Estimates, from a fitted model

# ML-estimated E_g [electron volts]; ML-estimated high-frequency dielectric constant; ML-estimated room-temperature thermal conductivity [W/(m K)]; ML-estimated static dielectric constant ε_s
LiBaCl3 | 7.90, 3.08, 1.25, 11.3
Cd0.94Mg0.06BiO2Br | 2.90, 4.82, 1.05, 20.2
monoclinic AgCsN2O6 [P2_1/c, No. 14] | 3.68, 2.60, 0.69, 5.9
Li2In1.94Ga0.06GeSe6 | 2.33, 5.9, 1.65, 9.6
Cu3S2Ag | 1.40, 9.5, 0.54, 15.0
cubic Pb0.9Sr0.1Te0.5Se0.35S0.15 [Fm-3m, No. 225] | 0.47, 20.3, 0.68, 193
TaLaCa4O8 | 4.81, 3.85, 1.77, 20.8
monoclinic Zn0.51Cd0.49WO4 [P2/c, No. 13] | 3.84, 4.51, 2.71, 15.2